Estimated by a model fitted to DFT

Within ML-predicted r2SCAN+rVV10, the Pm3̄m SrHg(111)/F4̄3m gallium phosphide (110) interface (remark: this method failed a lab check: work of separation) is found to have a work of interfacial separation of 1.2 J m⁻². the Pm3̄m TiRe(110)/P6₃mc beryllium oxide (101̄0) interface was studied in ML-predicted r2SCAN+rVV10 (remark: this method failed a lab check: work of separation), where its work of interfacial separation equals 1.8 J m⁻². Within ML-predicted r2SCAN+rVV10, the Fm3̄m nickel disilicide (110)/Pnma sodium magnesium fluoride (010) interface (remark: this method failed a lab check: work of separation) is found to have a work of interfacial separation of 0.3 J m⁻². Within ML-predicted r2SCAN+rVV10, Fm-3m Li2S(110) on I-42m Ag2ZnSnS4(001) is found to have a work of interfacial separation of 0.6 J m⁻². Within ML-predicted r2SCAN+rVV10, the P6₃/mmc palladium monotelluride (101̄1)/P2₁/m Pt₆Si₅(001) interface is found to have a work of interfacial separation of 2 J m⁻². Within ML-predicted r2SCAN+rVV10, the Pm3̄m TiRu(100)/P3̄1m InSiTe₃(0001) interface (remark: this method failed a lab check: work of separation) is found to have a work of interfacial separation of 2.2 J m⁻². the Imm2 copper germanium telluride (101)/Pm3̄n Nb₃Te(111) interface was studied in ML-predicted r2SCAN+rVV10, where its work of interfacial separation equals 3.1 J m⁻². the P4/nmm lanthanum oxybromide (001)/Pm3̄m potassium zinc fluoride (110) interface was studied in ML-predicted r2SCAN+rVV10, where its work of interfacial separation equals 0.6 J m⁻².